Estimates for ideal, clean interfaces

We ran ML-r2SCAN+rVV10 on the VH$_{2}$(110)/Ta$_{2}$B(001) interface and found that its work of separation W$_{sep}$ is 3.78 J/m2.
We ran ML-r2SCAN+rVV10 on the ZnCO$_{3}$(10$\bar{1}$4)/Ca$_{2}$Si(001) interface and found that its work of separation W$_{sep}$ is 1.5 J/m2.
When the AlP(110)/MgGeAs$_{2}$(100) interface is calculated with ML-r2SCAN+rVV10, the work of separation W$_{sep}$ is 1 J/m2.
When the interface between Be(0001) and ZrO2-terminated BaZrO$_{3}$(001) is calculated with ML-r2SCAN+rVV10 (remark: this method failed a lab check: a work of adhesion's change between two substrates), the work of separation W$_{sep}$ is 0.94 J/m2.
We ran ML-r2SCAN+rVV10 on the RuAl(110)/Ca$_{4}$As$_{2}$O(001) interface (remark: this method failed a lab check: work of separation) and found that its work of separation W$_{sep}$ is 1.45 J/m2.
When the LaTaO$_{4}$(100)/Mg$_{2}$Si(110) interface is calculated with ML-r2SCAN+rVV10, the work of separation W$_{sep}$ is 1.01 J/m2.
We ran ML-r2SCAN+rVV10 on the Nb$_{5}$Ge$_{3}$(101)/TaO$_{2}$(100) interface and found that its work of separation W$_{sep}$ is 2.41 J/m2.
We ran ML-r2SCAN+rVV10 on the ThN(111)/CdP$_{2}$(100) interface (remark: this method failed a lab check: work of separation) and found that its work of separation W$_{sep}$ is 1.83 J/m2.
When R-3m LaCuO2(01-12) on I4/mcm CsN3(112) is calculated with ML-r2SCAN+rVV10, the work of separation W$_{sep}$ is 0.73 J/m2.
We ran ML-r2SCAN+rVV10 on the VB(010)/Ti$_{3}$SiC$_{2}$(0001) interface and found that its work of separation W$_{sep}$ is 5.28 J/m2.
When the NiSb(10$\bar{1}$1)/CuAlTe$_{2}$(001) interface is calculated with ML-r2SCAN+rVV10 (remark: this method failed a lab check: work of separation), the work of separation W$_{sep}$ is 1.28 J/m2.
We ran ML-r2SCAN+rVV10 on Ti(0001) on MoB(110) (α-MoB structure) (remark: this method has passed no lab check, and failed one on pairs that react) and found that its work of separation W$_{sep}$ is 4.92 J/m2.
When the CuSe$_{2}$(101)/MgSe$_{2}$(100) interface is calculated with ML-r2SCAN+rVV10 (remark: this method failed a lab check: work of separation), the work of separation W$_{sep}$ is 0.72 J/m2.
When the VFeSb(110)/hexagonal MoS$_{2}$(0001) interface is calculated with ML-r2SCAN+rVV10, the work of separation W$_{sep}$ is 0.81 J/m2.
When P63/mmc Zr3Al3C5(0001) on R-3c InF3(0001) is calculated with ML-r2SCAN+rVV10 (remark: this method failed a lab check: work of separation), the work of separation W$_{sep}$ is 2.79 J/m2.
When the PbZrO$_{3}$(001)/CdSnAs$_{2}$(100) interface is calculated with ML-r2SCAN+rVV10, the work of separation W$_{sep}$ is 0.48 J/m2.
When tetragonal K2PtCl4(001) covered by tetragonal ZrSiS(001) is calculated with ML-r2SCAN+rVV10 (remark: this method failed a lab check: work of separation), the work of separation W$_{sep}$ is 0.18 J/m2.
We ran ML-r2SCAN+rVV10 on the TaAs$_{2}$(10$\bar{1}$)/TiO$_{2}$(110) [P4$_{2}$/mnm] interface (remark: this method failed a lab check: work of separation) and found that its work of separation W$_{sep}$ is 0.43 J/m2.
When the ScVO$_{4}$(101)/NaScO$_{2}$(10$\bar{1}$4) interface is calculated with ML-r2SCAN+rVV10, the work of separation W$_{sep}$ is 1.09 J/m2.
We ran ML-r2SCAN+rVV10 on the Ti$_{3}$AlN(100)/LaP(100) interface (remark: this method failed a lab check: work of separation) and found that its work of separation W$_{sep}$ is 2.64 J/m2.
When Fm-3m Ca(111) on Pm-3m VIr3(111) is calculated with ML-r2SCAN+rVV10, the work of separation W$_{sep}$ is 2.84 J/m2.
We ran ML-r2SCAN+rVV10 on Pm-3m ZrRh3(100) on Pnma CaSnO3(001) (remark: this method failed a lab check: work of separation) and found that its work of separation W$_{sep}$ is 2.78 J/m2.
We ran ML-r2SCAN+rVV10 on Pm-3m YAg(100) on I4/mmm Ca4As2O(001) (remark: this method failed a lab check: work of separation) and found that its work of separation W$_{sep}$ is 1.08 J/m2.
We ran ML-r2SCAN+rVV10 on the HoTl(110)/TcP$_{3}$(100) interface (remark: this method failed a lab check: work of separation) and found that its work of separation W$_{sep}$ is 2.25 J/m2.
We ran ML-r2SCAN+rVV10 on the interface between Cr(110) and Sb$_{2}$O$_{3}$(100) (remark: this method failed a lab check: a work of adhesion's change between two substrates) and found that its work of separation W$_{sep}$ is 0.88 J/m2.
We ran ML-r2SCAN+rVV10 on the Y$_{5}$Ge$_{3}$(10$\bar{1}$0)/YBO$_{3}$(100) interface (remark: this method failed a lab check: work of separation) and found that its work of separation W$_{sep}$ is 1.95 J/m2.
When P6/mmm HfB2(10-11) on Fm-3m Pb(111) is calculated with ML-r2SCAN+rVV10, the work of separation W$_{sep}$ is 1.68 J/m2.
We ran ML-r2SCAN+rVV10 on the BaNbO$_{3}$(100)/YZn(100) interface and found that its work of separation W$_{sep}$ is 2.15 J/m2.
When the BiCuS$_{2}$(100)/Li$_{2}$S(111) interface is calculated with ML-r2SCAN+rVV10, the work of separation W$_{sep}$ is 0.46 J/m2.
When the SrAg$_{5}$(10$\bar{1}$0)/SnSe(111) [Cmcm] interface is calculated with ML-r2SCAN+rVV10 (remark: this method failed a lab check: work of separation), the work of separation W$_{sep}$ is 1.26 J/m2.
When Os(0001) on B-ended MoB2(0001) (rhombohedral MoB2 structure) is calculated with ML-r2SCAN+rVV10 (remark: this method has passed no lab check, and failed one on pairs that react), the work of separation W$_{sep}$ is 4.18 J/m2.
We ran ML-r2SCAN+rVV10 on the Tm(0001)/NaHoS$_{2}$(10$\bar{1}$1) interface (remark: this method failed a lab check: work of separation) and found that its work of separation W$_{sep}$ is 1.78 J/m2.